Machine-learning estimates, not calculations

{"compound": "film of HfMo2 (111) on Ti3O (10-10)", "method": "surrogate r2SCAN+rVV10", "interface separation energy [J/m^2]": 4.75}
{"compound": "P42/mnm ZnSb2O6(101) on P42/nmc ZrO2(100)", "method": "surrogate r2SCAN+rVV10", "interface separation energy [J/m^2]": 1.44}
{"compound": "film of NbSe3 (001) on Co2FeAl (111)", "method": "surrogate r2SCAN+rVV10", "interface separation energy [J/m^2]": 2.34}
{"compound": "film of Nb3Te (111) on NiSi2 (111)", "method": "surrogate r2SCAN+rVV10", "interface separation energy [J/m^2]": 3.37}
{"compound": "film of MnPt (101) on YSe (100)", "method": "surrogate r2SCAN+rVV10", "interface separation energy [J/m^2]": 1.93}
{"compound": "film of HoMg (100) on TiSi2 (010) [Cmcm]", "method": "surrogate r2SCAN+rVV10", "interface separation energy [J/m^2]": 3.2}
{"compound": "film of Nb2C (100) on BeSe (100)", "method": "surrogate r2SCAN+rVV10", "remark": "this method failed a lab check: work of separation", "interface separation energy [J/m^2]": 2.68}
{"compound": "film of Si (110) on HfGeTe4 (010)", "method": "surrogate r2SCAN+rVV10", "interface separation energy [J/m^2]": 0.8}
{"compound": "film of Mo5Ge3 (100) on TiSi (110)", "method": "surrogate r2SCAN+rVV10", "interface separation energy [J/m^2]": 2.6}
{"compound": "film of TbHg (110) on Cu3TaS4 (110)", "method": "surrogate r2SCAN+rVV10", "remark": "this method failed a lab check: work of separation", "interface separation energy [J/m^2]": 1.9}
{"compound": "film of HfRu (100) on Ge (100)", "method": "surrogate r2SCAN+rVV10", "remark": "this method failed a lab check: work of separation", "interface separation energy [J/m^2]": 3.58}
{"compound": "Zr-terminated ZrB2 (0001) covered by Al (001)", "method": "surrogate r2SCAN+rVV10", "remark": "this method has passed no lab check, and failed one on pairs that react", "work of interfacial separation per unit area [J/m^2]": 3.94}